Machine-learning estimates for materials that may not exist (not calculations).

Crystal, Space group, Method, Result
Rb2CsTl3Cl6, #155, ML-r2SCAN+rVV10, electron effective mass m* 0.80 mₑ
Ga(010)/PbWO4(001) stack, -, ML-r2SCAN+rVV10 with HSE06 band edges, Schottky barrier Φn 1.18 eV